# Approximate values from a learned model for known or invented materials

an ML model of a learned potential gives glassy Sc0.64Al0.26Si0.07Ta0.03O1.565 a density of 3.75 g cm⁻³. an ML model of a learned potential gives amorphous Se82Y18 oxynitride with 5% N a density of 3.88 g cm⁻³. an ML model of a learned potential predicts that glassy Si0.63Mg0.23Sc0.14O1.7 has a density of 2.56 g cm⁻³. an ML model of a learned potential predicts that glassy Ge16Si16Te68 has a density of 4.79 g cm⁻³. an ML model of a learned potential gives glassy AlSiYOxNy (Al:Si:Y = 54:41:5, O:N = 67:33) a density of 2.99 g cm⁻³. an ML model of a learned potential gives glassy SiYAlOxNy (Si:Y:Al = 71:27:2, O:N = 62:38) a density of 3.45 g cm⁻³. an ML model of a learned potential gives amorphous Sb90Ti8Y2 oxide a density of 4.39 g cm⁻³. an ML model of a learned potential gives glassy Si0.81Al0.16La0.03O1.905 a density of 2.37 g cm⁻³. an ML model of a learned potential predicts that glassy Si0.79Y0.12Sr0.05Mg0.04O1.85 has a density of 2.67 g cm⁻³. an ML model of a learned potential gives glassy Al20As9S71 a density of 2.30 g cm⁻³. an ML model of a learned potential gives amorphous Te70Sc19Ti7Ta4 oxynitride with 31% N a density of 4.79 g cm⁻³. an ML model of a learned potential predicts that glassy MgSiLaOxNy (Mg:Si:La = 47:43:10, O:N = 80:20) has a density of 3.31 g cm⁻³. an ML model of a learned potential predicts that glassy As16Se84 has a density of 4.14 g cm⁻³. an ML model of a learned potential gives glassy Ga0.77Sc0.09La0.08Mg0.06O1.47 a density of 4.41 g cm⁻³. an ML model of a learned potential predicts that glassy Ge33Sc21Si46 has a density of 3.92 g cm⁻³. an ML model of a learned potential gives amorphous Si90Al10 oxynitride with 21% N a density of 2.46 g cm⁻³. an ML model of a learned potential predicts that amorphous As25Si17S58 has a density of 2.33 g cm⁻³. an ML model of a learned potential gives glassy La0.5Si0.46Y0.04O1.73 a density of 4.69 g cm⁻³. an ML model of a learned potential predicts that glassy Ge39S37Sb20Si4 has a density of 4.11 g cm⁻³. an ML model of a learned potential gives glassy Si0.43Sr0.39Ta0.18O1.7 a density of 4.35 g cm⁻³. an ML model of a learned potential predicts that amorphous As93Sr7 oxynitride with 27% N has a density of 4.05 g cm⁻³. an ML model of a learned potential gives glassy Al0.52Ta0.29La0.13Si0.06O1.82 a density of 5.16 g cm⁻³. an ML model of a learned potential gives glassy Si0.77Ta0.19Al0.04O2.075 a density of 3.10 g cm⁻³. an ML model of a learned potential gives amorphous As9Ge5Se86 a density of 4.08 g cm⁻³.